Approximate values from a learned model for possibly hypothetical materials (not simulated directly)

Task: estimate the ML-r²SCAN result for IrRhMo2 in Pmm2.
Answer: electron-phonon resistivity at 300 K 12.2 μΩ-cm

Q: What does ML-r²SCAN give for K7LiTe in P-6m2?
A: The electron-phonon resistivity at 300 K is 8.8 μΩ-cm.

Task: estimate the ML-r²SCAN result for TiY2N3 in P-3m1.
Answer: electron-phonon resistivity at 300 K 46.2 μΩ-cm

Q: What does ML-PBEsol give for Sr4Ca4Sn5Sb5Pd10 in Cmcm?
A: The electron-phonon resistivity at 300 K is 44.4 μΩ-cm.

Q: What does ML-r²SCAN give for CuBaGe in P-6m2?
A: The electron-phonon resistivity at 300 K is 39.2 μΩ-cm.

Task: estimate the ML-r²SCAN result for PdYC2 in Amm2.
Answer: electron-phonon resistivity at 300 K 63 μΩ-cm

Q: What does ML-r²SCAN give for Hg3Mo5 in P6_3/mcm?
A: The electron-phonon resistivity at 300 K is 69 μΩ-cm.

Task: estimate the ML-r²SCAN result for SrMgGe4Pt4 in P6/mmm.
Answer: electron-phonon resistivity at 300 K 32.1 μΩ-cm

Q: What does ML-PBEsol give for AlCo2Y in Pmma?
A: The electron-phonon resistivity at 300 K is 59 μΩ-cm.

Task: estimate the ML-r²SCAN result for AgNi2Ge in Fm-3m.
Answer: electron-phonon resistivity at 300 K 13.4 μΩ-cm

Q: What does ML-r²SCAN give for RuIr3Ga4 in Pmmm?
A: The electron-phonon resistivity at 300 K is 6.0 μΩ-cm.

Q: What does ML-r²SCAN give for AlNiTb in P-62m?
A: The electron-phonon resistivity at 300 K is 42.3 μΩ-cm.

Q: What does ML-r²SCAN give for Nd2KS3 in P6_3/mmc?
A: The electron-phonon resistivity at 300 K is 61 μΩ-cm.

Task: estimate the ML-PBEsol result for CrPd16Si15 in Cm.
Answer: electron-phonon resistivity at 300 K 48 μΩ-cm

Q: What does ML-PBEsol+SOC give for Gd3Zr3Ni7B4Pd7 in P4mm?
A: The electron-phonon resistivity at 300 K is 33.7 μΩ-cm.

Q: What does ML-PBEsol give for Mg2SrLi2Ge2 in R-3m?
A: The electron-phonon resistivity at 300 K is 59 μΩ-cm.

Q: What does ML-r²SCAN give for MgN in Pm-3m?
A: The electron-phonon resistivity at 300 K is 21.7 μΩ-cm.

Q: What does ML-r²SCAN give for PtRuPd2Sn5 in P2_1/m?
A: The electron-phonon resistivity at 300 K is 24.0 μΩ-cm.

Q: What does ML-PBEsol give for RhCr3ZnMn2N4 in Cm?
A: The electron-phonon resistivity at 300 K is 98 μΩ-cm.

Task: estimate the ML-r²SCAN result for Zn5Y in P6/mmm.
Answer: electron-phonon resistivity at 300 K 16.2 μΩ-cm

Task: estimate the ML-PBEsol+SOC result for Re3B4 in Immm.
Answer: electron-phonon resistivity at 300 K 16.5 μΩ-cm

Task: estimate the ML-r²SCAN result for BeCu4Mg in P-6m2.
Answer: electron-phonon resistivity at 300 K 6.3 μΩ-cm

Q: What does ML-r²SCAN give for AlY5S4 in P3m1?
A: The electron-phonon resistivity at 300 K is 49 μΩ-cm.

Q: What does ML-r²SCAN give for ZnMg in P4/nmm?
A: The electron-phonon resistivity at 300 K is 6.5 μΩ-cm.

Q: What does ML-r²SCAN give for FeTbB4 in Imma?
A: The electron-phonon resistivity at 300 K is 37.5 μΩ-cm.

Q: What does ML-r²SCAN give for Sc5CrSn2Te8 in R3m?
A: The electron-phonon resistivity at 300 K is 103 μΩ-cm.

Q: What does ML-r²SCAN give for TiSc5Te4 in C2/m?
A: The electron-phonon resistivity at 300 K is 131 μΩ-cm.

Task: estimate the ML-r²SCAN result for In2Mg2Ca in I4/mmm.
Answer: electron-phonon resistivity at 300 K 16.4 μΩ-cm

Task: estimate the ML-r²SCAN result for Mo5Zr5C3N6 in C2/m.
Answer: electron-phonon resistivity at 300 K 69 μΩ-cm

Q: What does ML-r²SCAN give for PbGa2Te in I-42d?
A: The electron-phonon resistivity at 300 K is 57 μΩ-cm.

Q: What does ML-PBEsol+SOC give for copper monoselenide in Pmmn?
A: The electron-phonon resistivity at 300 K is 33.1 μΩ-cm.

Task: estimate the ML-r²SCAN result for Sc6Hf2N7 in P4332.
Answer: electron-phonon resistivity at 300 K 22.6 μΩ-cm